ML-G0W0 with spin-orbit coupling predicts that monoclinic Ca₃GeSe₂S₂ (P2₁, No. 4) has an estimated electronic band gap of 1.9 eV.
ML-r2SCAN+rVV10 gives ML WS₂ supported on Ti₂CCl₂ a rigid work of separation of 0.3 J/m^2.
ML-G0W0 with spin-orbit coupling gives monoclinic Na₂CePuS₄ (P2/m, No. 10) an estimated electronic band gap of 1.8 eV.
ML-r2SCAN+rVV10 with HSE06 band edges predicts that trigonal Nd₂O₂S(0001) contacted by tetragonal CoPt(001) (remark: this method failed a lab check; 4f levels left out) has a Schottky barrier to the conduction band of 1.3 eV.
ML-r2SCAN+rVV10 with HSE06 band edges predicts that rhombohedral B₆As(101̄1) contacted by cubic Al(110) (remark: this method failed a lab check) has a Schottky barrier to the conduction band of 1.4 eV.
ML-r2SCAN meta-GGA gives non-crystalline TiO₂-SiO₂ (47 mol% SiO₂, balance TiO₂) (remark: a learned potential made the glass) an estimated E_g (with band tails) of 3.1 eV.
ML-r2SCAN meta-GGA gives CrBe15Si16Sb32 (I-4) a heat of formation of 0.0 eV per atom.
ML-r2SCAN meta-GGA predicts that a dilute Ga solute in Mo (Im-3m) has a heat of solution with respect to the pure elemental solute of -0.2 eV.
ML-GGA-PBEsol predicts that rhombohedral Bi₂Ni₂CO₂ (R3̄m, No. 166) has an estimated electronic band gap of 0.0 eV.
ML-r2SCAN+rVV10 with HSE06 band edges gives monolayer GeSe on CuZn(110) (remark: this method failed a lab check) a Schottky barrier to the conduction band of 1.0 eV.
ML-r2SCAN meta-GGA predicts that AlAs(001) covered by ScRu has an interface energy E_int of -0.1 J/m^2.
ML-r2SCAN meta-GGA predicts that rhombohedral Rb₃La₃ZrO₈ (R3̄m, No. 166) has an electron effective mass m* of 0.7 m_0.
ML-r2SCAN meta-GGA predicts that MgAlZnAsS2 (P-1) has a total (electronic + ionic) dielectric constant of 9.
ML-r2SCAN meta-GGA gives the neutral Ga vacancy (V_Ga) in perovskite DyGaO₃ (Ga-rich) a defect formation energy of 9.6 eV.
ML-r2SCAN meta-GGA predicts that V23Mo6B3N36 (P-62m) has a B_0 of 333 GPa.
ML-r2SCAN and HSE06 gives monoclinic Zr₆In₂P₂O₁₃ (C2, No. 5) a high-frequency relative permittivity of 5.2.
ML-r2SCAN meta-GGA gives SrIn(BO3)2 (R-3) a B_0 of 102 GPa.
ML-r2SCAN meta-GGA gives In₂AsP(110) covered by PtGe₂ an interface energy E_int of 0.6 J/m^2.
ML-r2SCAN+rVV10 gives non-crystalline Nb₂O₅-BaO (molar ratio 86.9:13.1) (remark: a learned potential made the glass) a Young's modulus (Y) of 62 GPa.
ML-r2SCAN meta-GGA predicts that Pd5Sn (Cmmm) has an estimated electronic band gap of 0.0 eV.
ML-r2SCAN+D3 predicts that non-crystalline S₅₃Ge₃₈Si₉ (remark: a learned potential made the glass) has a formation energy of -0.3 eV per atom.
ML-r2SCAN meta-GGA predicts that Lu in contact with a-HfO₂, with 7 interfacial O atoms per nm² (remark: a learned potential made the glass; this method failed a lab check) has an effective gate work function φ_m,eff of 3.3 eV.
ML-r2SCAN meta-GGA gives tetragonal ErAl₄Ge₂ (P4bm, No. 100) a G of 40 GPa.
ML-r2SCAN+U and HSE06 predicts that Tl4TiO4 (P-1) has a high-frequency relative permittivity of 5.8.